As a reference point, K<sub>9</sub>Bi<sub>13</sub>O<sub>24</sub> has an ML-estimated work function of 4.85 electronvolts.

Keep in mind that the ML-estimated work function of Hf<sub>0.95</sub>Zr<sub>0.05</sub>Se<sub>2</sub> is 6.06 eV.